Rough figures, taken from calculations and perturbed at random.

Here the transition level above valence band (+5/+4) for a nitrogen atom occupying an oxygen lattice site in hexagonal La2O3 (P-3m1) (remark: the host may rearrange around N_O(+5); N_O(+5) may not be converged; N_O(+4) may not be converged) is given by approximate PBE0 as 1.51 eV.
Checked the approximate hybrid DFT (HSE06) binding energy (positive if they attract) (N_O(0) + v_Ga(0) → N_O–v_Ga(0)) for a nitrogen atom occupying an oxygen lattice site next to a gallium vacancy in monoclinic InGaZnO4 (P2/m, ordered alloy) (remark: the host may rearrange around N_O–v_Ga(0); the host may rearrange around v_Ga(0); v_Ga can rearrange into a lower defect) and got 2.9 eV.
Using approximate DFT (r2SCAN), we find that the lowest energy found relative to the nearest pair (charge -1, 3.74 Å apart) for a boron atom occupying a gallium lattice site next to a carbon atom occupying a nitrogen lattice site in GaN is about 0.2 eV.
If approximate r2SCAN+rVV10 is used for Ni(001) on PdCoO2(01−12) (delafossite structure), the resulting work of separation is about 3.08 J/m².
Property: electron barrier from the first layer into the second; system: KTaO3/K0.5Ag0.5TaO3 on KTaO3(001) (remark: this method failed a lab check: barrier for electrons); approximate dielectric-dependent hybrid + SOC value: about -0.15 eV.
We consider the In0.5Ga0.5P/GaAs(001) heterojunction with an interfacial Cu interstitial (2D concentration of 1.56×10¹⁴ atoms per cm²), for which the approximate DFT (r2SCAN) segregation energy (from the interior of In0.5Ga0.5P) is about 0.03 eV.
We report the approximate DFT (r2SCAN) vacancy formation energy for vacancy-mediated silver diffusion on the niobium sublattice in Nb as 2.5 eV.
We consider the In0.5Al0.5As/InP(001) heterojunction, for which the approximate hybrid DFT (HSE06) conduction band offset (In0.5Al0.5As less InP) is 0.4 eV.
The table lists the approximate r2SCAN+rVV10 with HSE06 band edges electron barrier for AlB2-type YSi2(10-11)/hexagonal CaP(10-10) (remark: this method failed a lab check: a barrier's change between two metals on one substrate) as -0.1 eV.
